Values estimated by a neural network for materials that may not exist (not calculations)

When the Zr2Ni/CdS (10-10) interface is calculated with ML-r2SCAN with HSE06 band edges (remark: this method failed a lab check), the n-type SBH is 0.01 eV.